Estimates for ideal, clean interfaces

Crystal	Functional	Remark	Result
Ca2SiO4(100) with a Nb3Si2(100) overlayer	estimated r2SCAN+rVV10	this method failed a lab check: work of separation	work of interfacial separation 1.8 J m⁻²
Pm-3m BaSnO3(100) on Pnma LaYO3(001)	estimated r2SCAN+rVV10	-	work of interfacial separation 1.9 J m⁻²
Ga(010)/Al-terminated LiAlO2(101) interface	estimated r2SCAN+rVV10	this method failed a lab check: a work of adhesion's change between two substrates	work of separation (WoS) 1.1 J m⁻²
NbO(100) with a CoSi(100) overlayer	estimated r2SCAN+rVV10	-	work of interfacial separation 4.3 J m⁻²
Cmcm ScSi(010) on Im-3m Na(110)	estimated r2SCAN+rVV10	-	work of interfacial separation 0.8 J m⁻²
TaTe2(20-1) with a Dy(0001) overlayer	estimated r2SCAN+rVV10	-	work of interfacial separation 2 J m⁻²
BeSe(110) with a BaWO4(101) overlayer	estimated r2SCAN+rVV10	-	work of interfacial separation 0.6 J m⁻²
TlInSe2(100) with an Ag2BaGeS4(100) overlayer	estimated r2SCAN+rVV10	-	work of interfacial separation 0.7 J m⁻²
Pm-3m Pd3Sn(110) on P63/mmc Pr(0001)	estimated r2SCAN+rVV10	-	work of interfacial separation 3.4 J m⁻²
Cu2ZnSnSe4(100) with a Ti3InN(100) overlayer	estimated r2SCAN+rVV10	this method failed a lab check: work of separation	work of interfacial separation 2.6 J m⁻²
RuSi(100) with a Th(100) overlayer	estimated r2SCAN+rVV10	this method failed a lab check: work of separation	work of interfacial separation 3.7 J m⁻²
TaTe4(100) with a Ta2Se3(10-1) overlayer	estimated r2SCAN+rVV10	-	work of interfacial separation 0.3 J m⁻²
B13C2(01-15) with a Ho(10-10) overlayer	estimated r2SCAN+rVV10	-	work of interfacial separation 4.2 J m⁻²
Fd-3m LiGa(111) on P-6m2 MoP(0001)	estimated r2SCAN+rVV10	-	work of interfacial separation 2.5 J m⁻²
Hf5Ge3(0001) with a HfTe2(0001) overlayer	estimated r2SCAN+rVV10	-	work of interfacial separation 1.5 J m⁻²
MnTe(10-12) with a CaAg(010) overlayer	estimated r2SCAN+rVV10	this method failed a lab check: work of separation	work of interfacial separation 1.3 J m⁻²
BaNb2O6(010) with a TiRu(110) overlayer	estimated r2SCAN+rVV10	this method failed a lab check: work of separation	work of interfacial separation 1.8 J m⁻²
CdAs2(100) with a Sb2Te2Se(0001) overlayer	estimated r2SCAN+rVV10	-	work of interfacial separation 0.4 J m⁻²
P4/mmm MnIr(110) on Cmcm ZrSi2(001)	estimated r2SCAN+rVV10	-	work of interfacial separation 3.9 J m⁻²
LiRhO2(0001) with a MoP(10-10) overlayer	estimated r2SCAN+rVV10	this method failed a lab check: work of separation	work of interfacial separation 0.8 J m⁻²
Al5C3N(0001) with a CaCO3(0001) overlayer	estimated r2SCAN+rVV10	-	work of interfacial separation 0.7 J m⁻²
NiSi(111) with a Tl(0001) overlayer	estimated r2SCAN+rVV10	-	work of interfacial separation 1.8 J m⁻²
CdTe(110) with a PtIn2(110) overlayer	estimated r2SCAN+rVV10	this method failed a lab check: work of separation	work of interfacial separation 1 J m⁻²
NdCd(110) with an α-W(111) overlayer	estimated r2SCAN+rVV10	-	work of interfacial separation 3.3 J m⁻²